# A fitted model's guesses

La2Mn3In4Cu3S15 in R-3m by ML-r2SCAN meta-GGA → modulus of elasticity in shear 26.1 GPa
Bi3EuSr2Ba4O12 in #14 by ML-r2SCAN meta-GGA → modulus of elasticity in shear 34.6 GPa